Output of a DFT surrogate for known or invented materials (not simulated directly)

ML-r²SCAN predicts that LaHfTiIr2 in I-4m2 has a reflectance (650 nm) of 52 %.